At the ML-DFT (r2SCAN) level, Fe₂GeO₅ [P2₁/c] (T = 300 K) shows an isotopically pure κph of 7.0 W/mK.

At the ML-r2SCAN+U level, TlCu₃O₂ [Pnn2] (T = 300 K) shows an isotopically pure κph of 0.76 W/mK.

According to ML-r2SCAN+U, FeRuTe4 [P21/c] (at 300 K) has an isotopically pure κph of 14.9 W/mK.

At the ML-DFT (r2SCAN) level, Sr2CaWO6 [P21/c] shows an average lattice thermal conductivity κL at 300 K without isotope scattering (Boltzmann transport equation, r2SCAN) of 2.69 W/mK.

At the ML-DFT (r2SCAN) level, ThZrO₄ [P2/c] shows an average lattice thermal conductivity κL at 300 K without isotope scattering (Boltzmann transport equation, r2SCAN) of 7.2 W/mK.

At the ML-r2SCAN+rVV10 level, Mg5TeSe3S [P21] (at 300 K) shows an isotopically pure κph of 8.8 W/mK.

At the ML-DFT (r2SCAN) level, La₂Dy₂Ti₅O₁₆ [C2] shows an average lattice thermal conductivity κL at 300 K without isotope scattering (Boltzmann transport equation, r2SCAN) of 2.12 W/mK.

According to ML-DFT (r2SCAN), Ba₄Zn₃GeF₁₆ [Pbam] (T = 300 K) has an isotopically pure κph of 0.93 W/mK.

At the ML-DFT (r2SCAN) level, Ba₂YSbO₆ [P2₁/c] (T = 300 K) shows an isotopically pure κph of 2.34 W/mK.

At the ML-r2SCAN+rVV10 level, ScAs₃Se₆ [P-1] (temperature: 300) shows an average lattice thermal conductivity κL at 300 K without isotope scattering (Boltzmann transport equation, r2SCAN) of 1.32 W/mK.

According to ML-DFT (r2SCAN), HgTe₃HBr₆Cl [P4/nmm] (T = 300 K) has an isotopically pure κph of 0.39 W/mK.

At the ML-r2SCAN+rVV10 level, ZnGaPS [Imm2] shows an average lattice thermal conductivity κL at 300 K without isotope scattering (Boltzmann transport equation, r2SCAN) of 30.2 W/mK.

According to ML-r2SCAN+U, LuIrO₃ [Pnma] (T = 300 K) has an isotopically pure κph of 5.2 W/mK.

According to ML-r2SCAN+rVV10, LiGeSeS [P-1] (T = 300 K) has an isotopically pure κph of 2.53 W/mK.

At the ML-DFT (r2SCAN) level, Ba₃Sr₂CaS₆ [P-4m2] shows an average lattice thermal conductivity κL at 300 K without isotope scattering (Boltzmann transport equation, r2SCAN) of 4.6 W/mK.

According to ML-DFT (r2SCAN), Cu₂ZnSiSe₄ (copper zinc silicon selenide) [Pmn2₁] has an average lattice thermal conductivity κL at 300 K without isotope scattering (Boltzmann transport equation, r2SCAN) of 4.9 W/mK.

At the ML-r2SCAN+D4 level, Sb₂Se₂S [R-3m] shows an average lattice thermal conductivity κL at 300 K without isotope scattering (Boltzmann transport equation, r2SCAN) of 1.69 W/mK.

At the ML-DFT (r2SCAN) level, Nd₂S₄O₁₁ [C2/c] shows an average lattice thermal conductivity κL at 300 K without isotope scattering (Boltzmann transport equation, r2SCAN) of 1.64 W/mK.

At the ML-DFT (r2SCAN) level, CsNiO₂ [I-42d] shows an average lattice thermal conductivity κL at 300 K without isotope scattering (Boltzmann transport equation, r2SCAN) of 2.53 W/mK.

At the ML-DFT (r2SCAN) level, CaCO₃ (calcium carbonate) [Pnma] (T = 300 K) shows an isotopically pure κph of 2.67 W/mK.

According to ML-DFT (r2SCAN), CaMgBeF₆ [P-31c] (T = 300 K) has an isotopically pure κph of 5.9 W/mK.

According to ML-DFT (r2SCAN), Y₃BiO₆ [I2₁3] (temperature: 300) has an average lattice thermal conductivity κL at 300 K without isotope scattering (Boltzmann transport equation, r2SCAN) of 2.16 W/mK.

According to ML-DFT (r2SCAN), Hg₂GeSe₄ [I-4] has an average lattice thermal conductivity κL at 300 K without isotope scattering (Boltzmann transport equation, r2SCAN) of 1.07 W/mK.

At the ML-r2SCAN+rVV10 level, Rb2CuCl5 [I4mm] (temperature: 300) shows an average lattice thermal conductivity κL at 300 K without isotope scattering (Boltzmann transport equation, r2SCAN) of 0.59 W/mK.

According to ML-DFT (r2SCAN), Ca₂La₂Al₇IrO₁₇ [Cm] has an average lattice thermal conductivity κL at 300 K without isotope scattering (Boltzmann transport equation, r2SCAN) of 2.69 W/mK.

According to ML-r2SCAN+rVV10, Lu₃AsSe₃ [Cm] (T = 300 K) has an isotopically pure κph of 4.6 W/mK.

At the ML-DFT (r2SCAN) level, CaTi3O7 [P21] shows an average lattice thermal conductivity κL at 300 K without isotope scattering (Boltzmann transport equation, r2SCAN) of 2.84 W/mK.

According to ML-r2SCAN+rVV10, CsAg₃Sn₄Ge₃Si₃As₁₂ [R3] (temperature: 300) has an average lattice thermal conductivity κL at 300 K without isotope scattering (Boltzmann transport equation, r2SCAN) of 0.88 W/mK.

According to ML-DFT (r2SCAN), BaSF [C2/m] (T = 300 K) has an isotopically pure κph of 2.94 W/mK.

At the ML-DFT (r2SCAN) level, Ag₂MnGeS₄ [I-42m] shows an average lattice thermal conductivity κL at 300 K without isotope scattering (Boltzmann transport equation, r2SCAN) of 0.94 W/mK.

At the ML-r2SCAN+U level, Sr₂NbVO₆ [R3] (T = 300 K) shows an isotopically pure κph of 3.7 W/mK.

At the ML-DFT (r2SCAN) level, Ca2LaTaN4 [Pmn21] (at 300 K) shows an isotopically pure κph of 9.5 W/mK.